Surrogate-model predictions

C [#227], Be–Sb complex (Be_C–Sb_C) by surrogate HSE (remark: shallow levels aren't counted) => donor level (+1/0) above Ev 2.75 eV
GaAs, Be–C complex (Be_Ga–C_i) by surrogate HSE (remark: shallow levels aren't counted) => acceptor ionization energy (0/-1) 0.66 eV